Calculated results with some random noise added

{"compound": "3C-SiC", "space_group": "F-43m", "system": "B on C's site next to P on Si's site", "method": "approximate HSE", "transition level above valence band (+1/0) [eV]": 0.62}